Machine-learning estimates, not calculations

## CaF2 (space group Fm-3m), single Ge atom replacing Ca next to Re substituting for Ca
ML-estimated HSE06 results
remark: shallow levels aren't counted
(-3/-4) level measured from the valence band maximum: 9.37 eV